Wherever a method is named below, the value is a machine-learned estimate of what it would give, not a calculation or measurement. Some random noise has been added.

Within the ML-predicted HSE06 approximation, the pair dissociation energy (energy needed to split the neutral pair into isolated neutral defects) for SiGe (F-43m) with substitutional N on the Ge site sitting right next to an interstitial Co atom takes the value about 2.1 eV.
When a single N atom replacing Si as a nearest neighbour of the F_i defect in SiGe is treated with ML-predicted HSE06, the neutral-state binding energy is 1.6 eV.
The association energy (energy released on pairing, with all species neutral) for a complex of the Pd interstitial and the Nb-on-Si substitution at nearest-neighbour separation in Si (Fd-3m), according to ML-predicted HSE06, is 2.0 eV.
Turning to SiGe, ordered as zinc blende (the real alloy is random) containing In substituting for Si and an extra Cu atom between lattice sites as nearest neighbours, the ML-predicted HSE06 pair binding energy (neutral charge states, negative if unbound) amounts to about 1.18 eV.
The pair binding strength (energy by which the neutral pair lies below its separate neutral constituents) for the first-neighbour pair formed by Au on the Si sublattice and the Zr-on-Si substitution in SiGe (F-43m), according to ML-predicted HSE06, is 1.0 eV.
Method: ML-predicted HSE06; property: total neutral-cluster binding energy; structure: a vacancy decorated with two B and two Mg on adjacent substitutional sites in germanium; value: 1.9 eV.
The ML-predicted HSE06 result for the neutral complex binding energy of an extra B atom between lattice sites directly beside Cu at a site normally held by Ge in germanium is 2.5 eV.
The short answer is that the ML-predicted HSE06 association energy (energy released on pairing, with all species neutral) for a complex of an interstitial Pd atom and an interstitial vanadium atom at nearest-neighbour separation in silicon is 0.9 eV.
We report the ML-predicted HSE06 interstitial trapping energy (energy before capture minus energy after, neutral charge states throughout) for a vacancy whose nearest neighbours include three N in germanium after capturing a single Ta interstitial as 4.6 eV.
ML-predicted HSE06 binding energy (cost of moving the two defects far apart, all species neutral) for a pair of adjacent defects in SiGe comprising substitutional Al on the Si site and an empty Ge lattice site: about 1.2 eV.
[ML-predicted HSE06] The interstitial detachment energy (cost of moving the added interstitial far from the cluster, all species neutral) for one Cl atom in an interstitial position added to the vacancy-centred Zn4V cluster in germanium is 5.5 eV.
